Approximate values: calculated results with some random noise added.

If you need the transition level above valence band (+2/0) for N on O's site next to Si on La's site in hexagonal La2O3 (P-3m1), approximate r²SCAN gives 1.2 eV.
We consider the (La_Zr + Mg_Hf) complex in ordered Hf0.5Zr0.5O2 (Pc, chemically ordered alloy) (remark: the host may rearrange around La_Zr–Mg_Hf(0); the host may rearrange around La_Zr–Mg_Hf(-1)), for which the approximate HSE transition level above valence band (0/-1) is about 1.49 eV.
Within the approximate r²SCAN approximation, the transition level above valence band (0/-2) for the (La_Zr + La_Zr) complex in ordered Hf0.5Zr0.5O2 (Pc, chemically ordered alloy) (remark: La_Zr–La_Zr(0) has rearranged away from the named sites; the host may rearrange around La_Zr–La_Zr(0)) takes the value about 0.50 eV.
The table lists the approximate HSE transition level above valence band (0/-2) for N on O's site next to interstitial Cu in monoclinic HfO2 (P21/c) (remark: the host may rearrange around N_O–Cu_i(-2)) as about 5.51 eV.
Method: approximate HSE; property: transition level above valence band (-2/-3); structure: the (Mo_W + v_W) complex in 2H-tungsten diselenide (P63/mmc); value: about 1.17 eV.
For the (v_Ga + v_O) complex in IGZO (P2/m, chemically ordered alloy), the transition level above valence band (0/-1) at the approximate HSE level of theory is about 1.1 eV.
